At the ML-r2SCAN+rVV10 level, GeNbTe6 [Pm] shows an estimated E_gap of 0.0 eV. At the ML-r2SCAN and r2SCAN+rVV10 level, Pd3V2S8 [P-3m1] shows an ε(0) of 9.